Every entry in this file is a machine-learned estimate of what the listed functional would return, not a calculated or measured result. Some random noise has been added.

Based on ML-estimated DFT-HSE06, the association energy (positive = bound) for neutral pair from neutral constituents for silicon incorporated on the oxygen sublattice complexed with zirconium incorporated on the titanium sublattice in anatase TiO2 (I4_1/amd, no. 141) is estimated at about -0.8 eV.
The entry for the Nb(110)/HfO2(-111) (baddeleyite structure) junction incorporating Cr at a coverage of 0.45 ML (remark: this method failed a lab check: a work of adhesion's change between two substrates) records the ML-estimated r2SCAN+rVV10 relaxed work of separation (cost per unit area of detaching the film, with the impurity on the more favourable face) as about 1.7 J/m².
We report the ML-estimated DFT-HSE06 binding energy Eb (neutral defects, positive = bound) for Ti-site Re next to Ti-site Fe (ReTi–FeTi) in anatase (TiO₂) as about 1.5 eV.
In the case of Ni3Si on Ge(110) with interstitial Co at the interface (remark: an idealized interface), the solute segregation energy (energy with the dopant at its preferred interface site less that with it in the semiconductor) from ML-estimated DFT-r2SCAN is about -1.7 eV.
For a defect pair of a Co interstitial defect and Ge-site Au (Coᵢ–Au_Ge) in zinc-blende Si₀.₅Ge₀.₅ (an ordered alloy), the binding energy (positive if they attract) (between neutral defects) expected from ML-estimated DFT-HSE06 is 1.2 eV.
